# Learned estimates of DFT results

Q: What does ML-r2SCAN+rVV10 with HSE06 band edges give for the α-CaF<sub>2</sub>(111)/cubic rubidium hexachloroplatinate (111) heterointerface?
A: The valence band offset ΔE<sub>v</sub> (positive if lower in Rb<sub>2</sub>PtCl<sub>6</sub>) is -1.96 eV.